Values estimated by a neural network for real and hypothetical materials (not simulated directly):

Task: estimate the ML-DFT (r2SCAN) result for intermetallic SrPdCu$_2$Ga$_4$ [R$\bar{3}$m].
Answer: interband ε2 (5 eV) 6.61

Q: What does ML-DFT (r2SCAN) give for intermetallic Ca$_3$Be$_3$Ir$_{10}$Ru$_2$ [P2$_1$/m]?
A: The interband ε2 (5 eV) is 6.60.